Surrogate-model predictions

Within ML-estimated r²SCAN, W migration by the vacancy mechanism in SiC in P63mc (4H, on C's site, paired with a vacancy of C, charge 0) is found to have a migration barrier of 4.78 eV. Interstitial Na next to interstitial Na in monoclinic HfO2 in P21/c was studied in surrogate HSE, where its binding energy E_b for (Naᵢ-Naᵢ)⁻¹ from Naᵢ⁻¹ + Naᵢ⁰ (positive = bound) equals 0.41 eV.